Cu with Br in solid solution (400 K) by ML-r2SCAN => grain boundary segregation free energy -1.18 eV
Ta with Cd in solid solution (550 K) by ML-r2SCAN => grain boundary segregation free energy -0.42 eV
Ag with F in solid solution (600 K) by ML-r2SCAN => grain boundary segregation free energy -0.61 eV
Ni with Br in solid solution (750 K) by ML-r2SCAN => grain boundary segregation free energy -1.24 eV
Al with V in solid solution (600 K) by ML-r2SCAN => grain boundary segregation free energy -0.22 eV
Al with W in solid solution (550 K) by ML-r2SCAN => grain boundary segregation free energy -0.36 eV
Cu with In in solid solution (450 K) by ML-r2SCAN => grain boundary segregation free energy -0.57 eV
Al with O in solid solution (700 K) by ML-r2SCAN => grain boundary segregation free energy -0.31 eV
Ni with B in solid solution (550 K) by ML-r2SCAN => grain boundary segregation free energy -1.63 eV
W with La in solid solution (500 K) by ML-r2SCAN => grain boundary segregation free energy -2.69 eV
Se in Al at 800 K by ML-r2SCAN => grain boundary segregation free energy -0.87 eV
Ag with Ba in solid solution (650 K) by ML-r2SCAN => grain boundary segregation free energy -1.34 eV
Ni with Be in solid solution (700 K) by ML-r2SCAN => grain boundary segregation free energy -0.38 eV
Cu with Sb in solid solution (750 K) by ML-r2SCAN => grain boundary segregation free energy -0.71 eV
Na in Ti at 450 K by ML-r2SCAN => grain boundary segregation free energy -0.29 eV
Au in Ta at 600 K by ML-r2SCAN => grain boundary segregation free energy -0.55 eV
Ni with Au in solid solution (650 K) by ML-r2SCAN => grain boundary segregation free energy -0.61 eV
Ag with Pb in solid solution (400 K) by ML-r2SCAN => grain boundary segregation free energy -0.34 eV
Ti with H in solid solution (700 K) by ML-r2SCAN => grain boundary segregation free energy 0.01 eV
Al with Hf in solid solution (900 K) by ML-r2SCAN => grain boundary segregation free energy -0.32 eV
Cu with Cr in solid solution (850 K) by ML-r2SCAN => grain boundary segregation free energy -0.30 eV
Pd in hcp Co at 550 K by ML-r2SCAN => grain boundary segregation free energy -0.26 eV
Au in Al at 450 K by ML-r2SCAN => grain boundary segregation free energy -0.46 eV
Ni with Sb in solid solution (900 K) by ML-r2SCAN => grain boundary segregation free energy -0.72 eV